lithium samarium silicide (LiSmSi) (space group No. 189) was studied in ML-DFT (r2SCAN) (remark: 4f levels left out), where its predicted bandgap energy equals 0.0 eV.
Ta6Mn7Al22SnRh14 (space group No. 123) was studied in ML-DFT (r2SCAN), where its predicted bandgap energy equals 0.0 eV.
Within ML-r²SCAN+rVV10, BaSc2Bi2 intermetallic (space group No. 139) is found to have a predicted bandgap energy of 0.0 eV.
strontium samarium niobium oxide (Sr3Sm2Nb2O11) (space group No. 40) was studied in ML-r²SCANh (remark: 4f levels left out), where its predicted bandgap energy equals 4.4 eV.
Within ML-r²SCANh, Na3Cr2P3S12 (space group P21/c) is found to have a predicted bandgap energy of 2.8 eV.
Hf2Ti2CoPd intermetallic (space group No. 187) was studied in ML-DFT (r2SCAN), where its predicted bandgap energy equals 0.0 eV.
Within ML-DFT (r2SCAN), cerium yttrium cobalt silicide (Ce7YCo8Si8) (space group No. 20) is found to have a predicted bandgap energy of 0.0 eV.
Ag3SiF2 (space group No. 71) was studied in ML-r²SCAN+rVV10, where its predicted bandgap energy equals 0.0 eV.